According to ML-r2SCAN, the (11-21) facet of TaBeGe in P-6m2 has a vacuum work function of 4.54 eV. According to ML-HSE06, TmMg(SO4)(OH)3 in Pnma (remark: 4f levels left out) has a predicted VBM–CBM gap of 7.59 eV. At the ML-r²SCAN+rVV10 level, the Ti2CCl2/1L MoSi2N4 contact shows an unrelaxed W_sep of 0.29 J/m^2. According to ML-r2SCAN, Ca2Mn2NbZnPt4 in Fm-3 has a bulk modulus K of 114 GPa. According to ML-r²SCAN+rVV10 with HSE06 band edges, Zr(0001) on Hf-ended SrHfO3(010) (orthorhombic perovskite structure) has an n-type barrier height of 1.47 eV. At the ML-HSE06 level, the point defect V_Li in Li7SbO6 in R3 (remark: further charges may be stable) shows an acceptor ionization energy (0/-1) of 0.92 eV. At the ML-r²SCAN+rVV10 with HSE06 band edges level, Cu3Au(111) on SnO2(110) (rutile type) shows an n-type barrier height of -0.15 eV. At the ML-r²SCAN with HSE06 band edges level, the point defect V_O in Ba6PbO8 in Fm-3m (optimal growth conditions for forming the defect) (remark: further charges may be stable) shows a formation energy with the Fermi level at midgap of 0.23 eV. At the ML-r2SCAN level, a-TiO2–Bi2O3 (84.4 mol% TiO2, 15.6 mol% Bi2O3) (remark: a learned potential made the glass) shows a zero-frequency dielectric constant of 32.5. At the ML-r2SCAN level, the a-SiO2/a-HfO2 interface with Ge–Y oxide interlayer (cation ratio 75:25) (remark: a learned potential made the glass; this method failed a lab check; the HfO2 is largely crystalline) shows a threshold-voltage change (ΔVTH) of -0.118 V. At the ML-HSE06 level, Ca4Be3ZnP4F4 in P-1 shows an optical permittivity ε_opt of 5.64. According to ML-r2SCAN, Ir2CdS4 in Pa-3 has a valence-band hole effective mass of 1.20 m0.